Estimated by a model fitted to DFT

ML-r2SCAN+rVV10 run on TaB (111) (Cmcm) on a Fe3Al (111) (Fm-3m) substrate finished: work of separation = 4.5 J/m²
ML-r2SCAN+rVV10 run on Im-3m K(111) on P63mc ZnS(0001)B (remark: this method failed a lab check: work of separation) finished: work of separation = 1 J/m²
ML-r2SCAN+rVV10 run on Al (100) (Fm-3m) on a BiOF (001) (P4/nmm) substrate (remark: this method failed a lab check: work of separation) finished: work of separation = 0.6 J/m²
ML-r2SCAN+rVV10 run on Pm-3m YZn(111) on Fm-3m Co2MnSi(111) finished: work of separation = 3.7 J/m²
ML-r2SCAN+rVV10 run on Zr(0001) on ReB2(11−20) (rhenium diboride structure) (remark: this method has passed no lab check, and failed one on pairs that react) finished: work of separation = 5.3 J/m²
ML-r2SCAN+rVV10 run on I4/mmm Pt2Si(101) on Fm-3m Co2MnSn(100) finished: work of separation = 3.7 J/m²
ML-r2SCAN+rVV10 run on Fe3C (010) (Pnma) on a FeRh (100) (Pm-3m) substrate finished: work of separation = 4.8 J/m²
ML-r2SCAN+rVV10 run on Pd3B (110) (Pnma) on a Ta4N5 (001) (I4/m) substrate finished: work of separation = 2.3 J/m²
ML-r2SCAN+rVV10 run on Zr (0001) (P63/mmc) on a Zr3AlN (001) (Cmcm) substrate finished: work of separation = 3.7 J/m²
ML-r2SCAN+rVV10 run on Ag2BaS2 (0001) (P-3m1) on a BaHBr (001) (P4/nmm) substrate finished: work of separation = 0.4 J/m²
ML-r2SCAN+rVV10 run on Ti3Se4 (10-10) (P63/m) on a BaTiF6 (01-12) (R-3m) substrate (remark: this method failed a lab check: work of separation) finished: work of separation = 0.9 J/m²
ML-r2SCAN+rVV10 run on Ni2Si (100) (Pnma) on a TiSi2 (010) (Cmcm) substrate finished: work of separation = 4.5 J/m²
ML-r2SCAN+rVV10 run on PdCoO2 (01-15) (R-3m) on a MnTe (0001) (P63/mmc) substrate (remark: this method failed a lab check: work of separation) finished: work of separation = 1.5 J/m²
ML-r2SCAN+rVV10 run on Te3SeO8 (001) (P-1) on a RuSi (110) (P213) substrate finished: work of separation = 2.1 J/m²
ML-r2SCAN+rVV10 run on PdSi (101) (Pnma) on an YB4 (100) (P4/mbm) substrate finished: work of separation = 2.5 J/m²
ML-r2SCAN+rVV10 run on Mn5Ge3 (10-10) (P63/mcm) on a Co (110) (Fm-3m) substrate finished: work of separation = 3.6 J/m²